# Values estimated by a neural network for known or invented materials (not first-principles results)

Compound, Theory, Remark, Work of separation [J/m²]
Ca(111) on YB6(111) (calcium hexaboride structure), ML-r²SCAN+rVV10, this method failed a lab check, 1.7
Ag (001) on W2C (111) (ζ-Fe2N type), ML-r²SCAN+rVV10, this method failed a lab check, 2.5
Pb (111) on GeO2 (100) (rutile structure), ML-r²SCAN+rVV10, this method failed a lab check, 0.4
CuZn(110) on BaF2(110) (fluorite structure), ML-r²SCAN+rVV10, this method failed a lab check, 0.4
Mo (110) on PbO (001) (litharge type), ML-r²SCAN+rVV10, this method failed a lab check, 1.0
Pt3Sn (111) on Ta-terminated TaN (0001) (ε-TaN structure), ML-r²SCAN+rVV10, this method failed a lab check, 5.3
In(101) on TiSi2(001) (C54 structure), ML-r²SCAN+rVV10, this method failed a lab check, 1.6
V(110) on B-ended ReB2(0001) (rhenium diboride structure), ML-r²SCAN+rVV10, this method failed a lab check, 5.5
Zn (0001) on O-terminated PtCoO2 (0001) (delafossite type), ML-r²SCAN+rVV10, this method failed a lab check, 2.4
Y (0001) on MgO (001) (rock salt type), ML-r²SCAN+rVV10, this method failed a lab check, 0.9
Co (0001) on YTaO4 (010) (M′-fergusonite type), ML-r²SCAN+rVV10, this method failed a lab check, 0.8
Pt (001) on SiO2 (101) (α-cristobalite structure), ML-r²SCAN+rVV10, this method failed a lab check, 0.4
Cu3Au(111) on ZnAl2O4(001) (spinel structure), ML-r²SCAN+rVV10, this method failed a lab check, 0.8
TiN (001) on La2O3 (0001) (A-type sesquioxide type), ML-r²SCAN+rVV10, this method failed a lab check, 0.9
Tl (0001) on Ca-terminated CaTiO3 (010) (orthorhombic perovskite type), ML-r²SCAN+rVV10, this method failed a lab check, 0.5
Pb (111) on Li2CO3 (001) (zabuyelite type), ML-r²SCAN+rVV10, this method failed a lab check, 0.3
CoAl (110) on HfN (001) (rock salt type), ML-r²SCAN+rVV10, this method failed a lab check, 3.1
Ce (001) on LiF (001) (rock salt type), ML-r²SCAN+rVV10, this method failed a lab check, 0.3
Sr (001) on MgSiN2 (100) (β-NaFeO2 type), ML-r²SCAN+rVV10, this method failed a lab check, 1.6
NiAl (110) on CdF2 (110) (fluorite type), ML-r²SCAN+rVV10, this method failed a lab check, 1.4
Pt(111) on N-ended Ti3AlN(111) (antiperovskite structure), ML-r²SCAN+rVV10, this method failed a lab check, 4.6
Ta (110) on GaPO4 (01−12) (berlinite type), ML-r²SCAN+rVV10, this method failed a lab check, 2.3
Pd (001) on LaInO3 (100) (orthorhombic perovskite type), ML-r²SCAN+rVV10, this method failed a lab check, 1.7
Au(111) on Hf-ended HfB2(0001) (aluminium diboride structure), ML-r²SCAN+rVV10, this method failed a lab check, 4.3
Fe (110) on CaWO4 (112) (scheelite type), ML-r²SCAN+rVV10, this method failed a lab check, 1.1
Hf (0001) on W5Si3 (101) (W5Si3 type), ML-r²SCAN+rVV10, this method failed a lab check, 4.6
Tl (0001) on VB (101) (CrB type), ML-r²SCAN+rVV10, this method failed a lab check, 1.7
Al3Sc (111) on MoO2 (100) (tugarinovite type), ML-r²SCAN+rVV10, this method failed a lab check, 2.1
Na (110) on ZnGa2O4 (001) (spinel type), ML-r²SCAN+rVV10, this method failed a lab check, 1.1
Ba (110) on TiC (001) (rock salt type), ML-r²SCAN+rVV10, this method failed a lab check, 1.4
Pd (111) on IrO2 (110) (rutile type), ML-r²SCAN+rVV10, this method failed a lab check, 2.2
Be (0001) on CaO (001) (rock salt type), ML-r²SCAN+rVV10, this method failed a lab check, 0.8